# Properties predicted by machine learning

Calculations on Pd2GeSb [#26] with ML-DFT-r2SCAN yield an interband contribution to ε_2 at 0.5 eV of 67.
Calculations on PdIrIn6 [#12] with ML-DFT-r2SCAN yield an interband contribution to ε_2 at 0.5 eV of 69.